| compound | space group | system | method | remark | result |
|---|---|---|---|---|---|
| Sr2CdN2 | I4/mmm, No. 139 | (110) facet | an ML model of the study of adsorption in HSE06 (starting from r2SCAN's structures) | - | O adsorption energy (HSE06) 1.21 eV |
| CeNi4Zn | P-6m2, No. 187 | cerium vacancy hopping, path: the easiest | ML-r2SCAN+rVV10 on a learned potential's paths | - | migration barrier Em 1.94 eV |
| Hf3Ti on a-SiO2 | - | - | ML-r2SCAN meta-GGA | a learned potential made the glass; this method failed a lab check | effective work function (EWF) 3.70 eV |
| MgTeO3 | P63cm, No. 185 | - | ML-r2SCAN, without spin-orbit coupling, over all directions | - | conduction-band effective mass 1.18 m₀ |
| ScCuRuRh | Cmce, No. 64 | - | ML-r2SCAN meta-GGA | - | unscreened plasma frequency 4.56 eV |
| YSb on a BAs(001) substrate | - | - | ML-r2SCAN meta-GGA | - | γ_int 0.54 J/m² |
| Si2N2O(110) [Cmc21] deposited on BAs(100) [F-43m] | - | - | ML-r2SCAN+rVV10 with HSE06 band edges | - | VBO (Si2N2O relative to BAs) -3.00 eV |
| Mn3Ir(PO4)4 | Amm2, No. 38 | - | ML-r2SCAN+U | - | incompressibility 80 GPa |
| BaCa2Sn3Te6 | P-3m1, No. 164 | (01-14) facet | ML-r2SCAN+rVV10 | - | ionization potential 4.26 eV |
| CaZn2Sb2 | P-3m1, No. 164 | T = 300 K | ML-r2SCAN+rVV10 | - | isotopically pure lattice thermal conductivity 3.5 W m⁻¹ K⁻¹ |
| CaAlC2 | C2/m, No. 12 | (20-1) facet | ML-r2SCAN meta-GGA | - | γ_surf 0.98 J/m² |
| GaSe(0001) [P63/mmc] deposited on K2PtS2(011) [Immm] | - | - | ML-r2SCAN+rVV10 with HSE06 band edges | - | VBO (GaSe relative to K2PtS2) -1.06 eV |
| SrLa2Se4 | R-3m, No. 166 | (0001) facet, from the bulk band edges | ML-r2SCAN+rVV10 | - | ionization potential 6.40 eV |
| Y3ONS2 | C2/m | - | ML-HSE06 hybrid DFT | - | high-frequency dielectric constant 5.12 |
| K2Nb8In3IO18 | Amm2, No. 38 | - | ML-r2SCAN meta-GGA | - | unscreened plasma frequency 1.73 eV |
| La9Mg11Fe4Cu2 | P2/m | - | ML-r2SCAN meta-GGA | - | predicted energy band gap 0.00 eV |